{"formula": "interface between Hf₃Ni and amorphous ZrO₂", "xc": "ML-DFT-r2SCAN", "remark": "a learned potential made the glass", "unrelaxed work of separation [J/m2]": 4.3}